Q: What does ML-r2SCAN+rVV10 give for Ca6NiAg2 [P21/c]?
A: The formation energy is -0.12 eV/atom.